Pt2Si/α-Ga2O3(0001) Schottky junction by ML-r2SCAN with HSE06 band edges (remark: this method failed a lab check) → electron barrier 0.91 eV
RhO2 on SiGe(001) by ML-r2SCAN with HSE06 band edges (remark: this method failed a lab check) → electron barrier 0.77 eV